Estimates from a network trained on simulations:

Compound & Theory & Remark & Rigid work of separation [J m⁻²] \\
\hline
amorphous Al2O3–Au3Ru interface, interfacial oxygen 4.5 nm⁻² & ML-DFT (r2SCAN) & a learned potential made the glass & 1.96 \\
amorphous SiO2–Mg3Ca interface & ML-DFT (r2SCAN) & a learned potential made the glass & 1.92 \\
crystalline NbTaC2 on amorphous HfO2 & ML-DFT (r2SCAN) & a learned potential made the glass & 1.80 \\
amorphous ZrO2–Co3Ag interface & ML-DFT (r2SCAN) & a learned potential made the glass & 0.81 \\